Surrogate-model predictions

Mo-ended rhombohedral MoB2-structured MoB2(0001) covered by NiAl(110)
functional: ML-predicted r2SCAN+rVV10
remark: this method has passed no lab check, and failed one on pairs that react
work of interfacial separation per unit area: 4.17 J/m2

Ca(001) on MoO2(100) (tugarinovite structure)
functional: ML-predicted r2SCAN+rVV10
remark: this method has passed no lab check, and failed one on pairs that react
work of interfacial separation per unit area: 2.44 J/m2

calcium hexaboride-structured YB6(111) covered by Zr(0001)
functional: ML-predicted r2SCAN+rVV10
remark: this method has passed no lab check, and failed one on pairs that react
work of interfacial separation per unit area: 3.3 J/m2

P6/mmm ThNi2(10-11) on Fm-3m Cu(110)
functional: ML-predicted r2SCAN+rVV10
interface separation energy: 3.05 J/m2

I41md TaAs(001) on P21/m TaS3(10-2)
functional: ML-predicted r2SCAN+rVV10
interface separation energy: 2.89 J/m2

Ra(100) on YPd3(100)
functional: ML-predicted r2SCAN+rVV10
interface separation energy: 2.19 J/m2

Fm-3m Al(110) on Cmc21 Bi2GeO5(100)
functional: ML-predicted r2SCAN+rVV10
remark: this method failed a lab check: work of separation
interface separation energy: 2.39 J/m2

Pm-3m NbIr3(111) on P63mc PbI2(0001)
functional: ML-predicted r2SCAN+rVV10
remark: this method failed a lab check: work of separation
interface separation energy: 0.62 J/m2

Sm(0001) on hexagonal MoTe2(0001)
functional: ML-predicted r2SCAN+rVV10
remark: this method failed a lab check: work of separation
interface separation energy: 1.68 J/m2

Pnma TiB(001) on C2/m Ga4GeO8(001)
functional: ML-predicted r2SCAN+rVV10
remark: this method failed a lab check: work of separation
interface separation energy: 4.14 J/m2

TaSb2(20-1) on Ba2ZrO4(110)
functional: ML-predicted r2SCAN+rVV10
remark: this method failed a lab check: work of separation
interface separation energy: 1.01 J/m2

Pd3Sn(100) on LuPd(110)
functional: ML-predicted r2SCAN+rVV10
interface separation energy: 3.73 J/m2